Surrogate-model predictions for real and hypothetical materials (not simulated directly):

ML-HSE06 gives Cu3Y7Yb2O8 in Pmmm, orthorhombic an estimated energy gap of 0.0 eV. an ML model of a dielectric-dependent hybrid+SOC gives the junction between AgTa0.75Nb0.25O3 and LaAl0.5Sc0.5O3 (substrate: CaZrO3(001)) (remark: this method failed a lab check) a conduction band offset of the second layer with respect to the first layer of 2.7 eV. ML-r²SCAN with HSE06 band edges gives As on Si's site in CdSiAsP in I212121 (remark: further charges may be stable) a (+1/0) charge transition level above the VBM of 1.3 eV. ML-r²SCAN predicts that the Bi2PdTi6 (10-11) surface in P-62m, hexagonal has a γ_surf of 1.4 J m-2. ML-r²SCAN+rVV10 predicts that amorphous Si47La31Hf22 oxide (remark: a learned potential made the glass) has a density (d) of 5.2 g/cm^3. ML-RPBE predicts that the Rh3Zr (10-10) surface in P63/mmc, hexagonal has an adsorption energy of CH3 calculated with the RPBE functional of 0.4 eV. ML-PBEsol+U predicts that Al2VO5 in Cmcm has an ε(0) of 19. ML-r²SCAN+rVV10 gives La(001) on BiOCl(001) (remark: this method failed a lab check) an interfacial cleavage energy of 1.4 J m-2. ML-r²SCAN+rVV10 gives a-As51Te49 (remark: a learned potential made the glass) a Young's modulus (Y) of 20 GPa. ML-r²SCAN gives MgSnC2O6 in R-3, rhombohedral a hole eff. mass of 4 m₀. ML-r²SCAN predicts that LaHfPd6 in Fm-3m has a ħω_p of 4.1 eV. ML-r²SCAN predicts that a dilute Si solute in In in Fd-3m has a solution energy relative to the elemental solute of 1.1 eV. ML-r²SCAN gives TlCrWO6 in P-31c a hole eff. mass of 6 m₀. ML-r²SCAN+rVV10 gives trigonal La2O3(01-11)/GaSiTe(0001) [R-3m], coincidence cell 2 (remark: this method failed a lab check) a work of separation (WoS) of 0.4 J m-2. ML-r²SCAN gives amorphous Al95Ti5 oxide (remark: a learned potential made the glass) a formation energy E_f of -3.1 eV atom⁻¹. ML-HSE06 predicts that a Ta_{Al} center in strontium aluminum tantalate (Sr2AlTaO6) in I4/m, tetragonal (remark: further charges may be stable) has a (+1/0) charge transition level above the VBM of 4.8 eV. ML-r²SCAN with HSE06's shift predicts that W75Sn9In8P8 amorphous alloy (remark: a learned potential made the glass; this method failed a lab check) has an estimated Tauc gap energy E_T of 2.6 eV. ML-HSE06 predicts that a Zr_{Sc} center in ScSbO4 in P21/c, monoclinic (remark: further charges may be stable) has a (+1/0) charge transition level above the VBM of 4.0 eV. ML-r²SCAN+rVV10 with HSE06 band edges predicts that a CsCl-type PrCd(110) contact to monoclinic MgMoO4(110) (remark: this method failed a lab check; 4f levels left out) has a φ_Bn of 0.6 eV. ML-r²SCAN predicts that Cu6V4Se3O22 in Fddd, orthorhombic has a clamped-ion dielectric permittivity ε(∞) of 5.2. ML-r²SCAN+rVV10 gives KBaBiCl6 in P-31c a hole eff. mass of 15 m₀. ML-r²SCAN gives YbBa3Te2O9 in P-3m1, trigonal an estimated energy gap of 0.0 eV. ML-r²SCAN gives Ga2ZnMnMg2 in Cmcm, orthorhombic a ħω_p of 3.3 eV. ML-GW (G₀W₀@r²SCAN) predicts that ordered InSb0.5P0.5 in I-42d, tetragonal has an estimated energy gap of 0.8 eV. ML-r²SCAN+rVV10 gives c-BN(100)/tetragonal CuInSe2(101) (remark: this method failed a lab check) a work of separation (WoS) of 0.9 J m-2. ML-r²SCAN+rVV10 predicts that Fm-3m Ag(100) on P6/mmm TaB2(10-12) (remark: this method failed a lab check) has a work of separation (WoS) of 2.7 J m-2. ML-HSE06 predicts that the C8H14AgNO5S (001) surface in P-1, triclinic (from the bulk band edges) has an ionisation energy of 6.3 eV. ML-PBEsol predicts that Pt5Cd4Ce5Ba6O30 in Fm-3m, cubic has a G-modulus of 54 GPa. ML-r²SCAN predicts that a dilute Ga dopant in bcc molybdenum has a solution energy relative to the elemental solute of -0.2 eV. ML-r²SCAN+rVV10 predicts that Na8Cu3ZnGe4 in P-43m has a G-modulus of 23 GPa. ML-r²SCAN+U predicts that Mo2VCrO6 in R3, rhombohedral has a conduction-band effective mass of 11 m₀. ML-HSE06+SOC gives the junction between GaAs and Zn0.1875Cd0.8125Se (substrate: In0.1875Al0.8125As(001)) (remark: this method failed a lab check) a conduction band offset of the second layer with respect to the first layer of -0.4 eV.